formula  space group  case  functional  result
Rb3CuAu4O12  P-1  (012) surface  an ML model of the study of adsorption in HSE06+D4 (starting from r2SCAN's structures)  HSE06+D4 adsorption energy of carbon 2.86 eV
(11-1) Pd5B2 surface  No. 15  -  an ML model of the study of adsorption in HSE06 (starting from r2SCAN's structures)  adsorption energy E_ads of S at the HSE06 level -1.37 eV